Machine-learning estimates for materials that may not exist (not calculations)

[ML-r2SCAN+rVV10 with HSE06 band edges] Re(0001) on Sb2O3(100) (valentinite structure): electron barrier = 1.18 eV
[ML-r2SCAN+rVV10 with HSE06 band edges] Ni (001)/Ca-terminated orthorhombic perovskite-structured CaZrO₃ (010): electron barrier = 2.06 eV
[ML-r2SCAN+rVV10 with HSE06 band edges] RuAl(110) on Nb2O5(110) (B-type pentoxide structure): electron barrier = 0.85 eV
[ML-r2SCAN+rVV10 with HSE06 band edges] Ni (001)/Ga₂O₃ (010) (β-gallia type): electron barrier = 1.12 eV
[ML-r2SCAN+rVV10 with HSE06 band edges] Sb (0001)/Sn-terminated orthorhombic perovskite-structured CaSnO₃ (010): electron barrier = 1.44 eV
[ML-r2SCAN+rVV10 with HSE06 band edges] Pt(001) on Sc2O3(110) (bixbyite structure): electron barrier = 3.01 eV
[ML-r2SCAN+rVV10 with HSE06 band edges] TiN (001)/scheelite-structured CaWO₄ (112): electron barrier = 0.61 eV
[ML-r2SCAN+rVV10 with HSE06 band edges] Pt (111)/orthorhombic perovskite-structured LaGaO₃ (010): electron barrier = 3.34 eV
[ML-r2SCAN+rVV10 with HSE06 band edges] Pt₃Sn (111)/fluorite-structured CaF₂ (110): electron barrier = 4.92 eV
[ML-r2SCAN+rVV10 with HSE06 band edges] V (110)/zircon-structured HfSiO₄ (100): electron barrier = 2.39 eV
[ML-r2SCAN+rVV10 with HSE06 band edges] Ca(111) on GeO2(101) (rutile structure): electron barrier = 0.26 eV
[ML-r2SCAN+rVV10 with HSE06 band edges] Bi (0001)/BaO-terminated cubic perovskite-structured BaZrO₃ (001): electron barrier = 2.84 eV
[ML-r2SCAN+rVV10 with HSE06 band edges] Al(001) on PbF2(111) (fluorite structure): electron barrier = 1.80 eV
[ML-r2SCAN+rVV10 with HSE06 band edges] Tl (0001)/rutile-structured ZnF₂ (110): electron barrier = 0.62 eV
[ML-r2SCAN+rVV10 with HSE06 band edges] Na (110)/wolframite-structured MgWO₄ (010): electron barrier = 0.29 eV
[ML-r2SCAN+rVV10 with HSE06 band edges] Al (111)/paratellurite-structured TeO₂ (101): electron barrier = 1.50 eV
[ML-r2SCAN+rVV10 with HSE06 band edges] Ag(001) on SrF2(111) (fluorite structure): electron barrier = 3.40 eV
[ML-r2SCAN+rVV10 with HSE06 band edges] Ag (001)/X1 oxyorthosilicate-structured La₂SiO₅ (1̄01): electron barrier = 2.81 eV
[ML-r2SCAN+rVV10 with HSE06 band edges] Pt(001) on TiO2(101) (rutile structure): electron barrier = 0.95 eV
[ML-r2SCAN+rVV10 with HSE06 band edges] Sn (100)/rock salt-structured MgO (110): electron barrier = 2.94 eV
[ML-r2SCAN+rVV10 with HSE06 band edges] Sn (100)/trigonal boria-structured B₂O₃ (011̄1): electron barrier = 3.02 eV
[ML-r2SCAN+rVV10 with HSE06 band edges] Sn (100)/fluorite-structured PbF₂ (111): electron barrier = 2.12 eV
[ML-r2SCAN+rVV10 with HSE06 band edges] Cu (111)/rock salt-structured KBr (110): electron barrier = 2.30 eV
[ML-r2SCAN+rVV10 with HSE06 band edges] Cd (0001)/Hf-terminated orthorhombic perovskite-structured SrHfO₃ (010): electron barrier = 2.32 eV